Estimated by a model fitted to DFT

surrogate r2SCAN+rVV10 predicts that a cubic SrTl(110)/cubic ZrO$_{2}$(110) stack (remark: this method failed a lab check: work of separation) has a work of separation of 1.32 J/m².

surrogate r2SCAN+rVV10 predicts that the Os(0001)/Ca-terminated CaZrO$_{3}$(010) interface (remark: this method failed a lab check: a work of adhesion's change between two substrates) has a work of separation of 1.27 J/m².

surrogate r2SCAN+rVV10 gives a L12 VRh$_{3}$(100)/cubic TiC(100) stack a work of separation of 4.08 J/m².

surrogate r2SCAN+rVV10 gives Re(0001) on SrO(110) (rock salt structure) (remark: this method failed a lab check: a work of adhesion's change between two substrates) a work of separation of 1.42 J/m².

surrogate r2SCAN+rVV10 gives a cubic K$_{2}$SnCl$_{6}$(110)/orthorhombic Bi$_{2}$S$_{3}$(100) stack a work of separation of 0.2 J/m².

surrogate r2SCAN+rVV10 gives a cubic RuAl(111)/cubic FeCo(110) stack a work of separation of 4.15 J/m².

surrogate r2SCAN+rVV10 gives a tetragonal TaRu(110)/cubic LaRh$_{2}$(100) stack a work of separation of 4.28 J/m².

surrogate r2SCAN+rVV10 predicts that Fm-3m VH2(111) on Fm-3m CaSe(100) (remark: this method failed a lab check: work of separation) has a work of separation of 0.46 J/m².

surrogate r2SCAN+rVV10 predicts that Ca(001) on Mo-ended Mo3Si(001) (A15 structure) (remark: this method has passed no lab check, and failed one on pairs that react) has a work of separation of 2.08 J/m².

surrogate r2SCAN+rVV10 predicts that a hexagonal Pt$_{2}$Si$_{3}$(0001)/cubic ZrIr$_{3}$(100) stack has a work of separation of 5.09 J/m².

surrogate r2SCAN+rVV10 predicts that the Al(111)/Zr-terminated Zr$_{2}$SnC(0001) interface (remark: this method has passed no lab check, and failed one on pairs that react) has a work of separation of 3.58 J/m².

surrogate r2SCAN+rVV10 gives a tetragonal V$_{8}$N(100)/bct In(101) stack a work of separation of 2.94 J/m².

surrogate r2SCAN+rVV10 predicts that a face-centered cubic Pd(111)/hexagonal ZrB$_{2}$(0001) stack has a work of separation of 5.51 J/m².

surrogate r2SCAN+rVV10 gives an orthorhombic Ir$_{2}$Si(010)/C49 ZrSi$_{2}$(010) stack a work of separation of 4.87 J/m².

surrogate r2SCAN+rVV10 predicts that a cubic BaMoO$_{3}$(110)/orthorhombic Bi$_{2}$O$_{2}$S(110) stack (remark: this method failed a lab check: work of separation) has a work of separation of 0.59 J/m².

surrogate r2SCAN+rVV10 gives an orthorhombic FeAl$_{3}$Si$_{2}$(100)/trigonal MgCl$_{2}$(0001) stack (remark: this method failed a lab check: work of separation) a work of separation of 0.21 J/m².

surrogate r2SCAN+rVV10 predicts that a tetragonal MgSiAs$_{2}$(001)/cubic CsBr(100) stack has a work of separation of 0.8 J/m².

surrogate r2SCAN+rVV10 gives a cubic HfB$_{12}$(100)/tetragonal NiSi$_{3}$P$_{4}$(100) stack (remark: this method failed a lab check: work of separation) a work of separation of 2.48 J/m².

surrogate r2SCAN+rVV10 gives a rutile-type RuO$_{2}$(100)/hexagonal Mg(10-11) stack a work of separation of 3.68 J/m².

surrogate r2SCAN+rVV10 predicts that a monoclinic TaTe$_{2}$(20-1)/tetragonal CoPt(100) stack has a work of separation of 1.69 J/m².

surrogate r2SCAN+rVV10 predicts that a TiAl3-type NbGa$_{3}$(101)/hexagonal Sr(0001) stack has a work of separation of 2 J/m².

surrogate r2SCAN+rVV10 gives a tetragonal MgH$_{2}$(110)/tetragonal Cs$_{2}$HgO$_{2}$(001) stack a work of separation of 0.29 J/m².

surrogate r2SCAN+rVV10 predicts that Pm-3n V3Sn(110) on Cmcm InI(010) (remark: this method failed a lab check: work of separation) has a work of separation of 1.89 J/m².

surrogate r2SCAN+rVV10 predicts that a L-Mg$_{2}$NF(001)/cubic IrP$_{3}$(100) stack has a work of separation of 1.57 J/m².

surrogate r2SCAN+rVV10 predicts that a kesterite-type Cu$_{2}$ZnSnS$_{4}$(100)/trigonal SrSb$_{2}$O$_{6}$(10-12) stack has a work of separation of 0.87 J/m².

surrogate r2SCAN+rVV10 predicts that R-3m As(0001) on Cc Cu2SiSe3(010) (remark: this method failed a lab check: work of separation) has a work of separation of 0.27 J/m².

surrogate r2SCAN+rVV10 gives a loellingite FeAs$_{2}$(001)/orthorhombic CaNb$_{2}$O$_{4}$(010) stack a work of separation of 1.39 J/m².

surrogate r2SCAN+rVV10 predicts that a CsCl-type TiTc(100)/cubic RuTe$_{2}$(100) stack (remark: this method failed a lab check: work of separation) has a work of separation of 3 J/m².

surrogate r2SCAN+rVV10 gives an orthorhombic SrGd$_{2}$O$_{4}$(001)/cubic perovskite KTaO$_{3}$(110) stack a work of separation of 1.49 J/m².

surrogate r2SCAN+rVV10 predicts that Pm-3m TmTl(111) on Fm-3m LaMg3(111) has a work of separation of 2.27 J/m².

surrogate r2SCAN+rVV10 gives Pbcn W2C(101) on R-3m Tl2O(0001) (remark: this method failed a lab check: work of separation) a work of separation of 1.47 J/m².

surrogate r2SCAN+rVV10 predicts that a tetragonal Fe$_{2}$B(001)/CrSi2-type TaGe$_{2}$(10-10) stack has a work of separation of 3.64 J/m².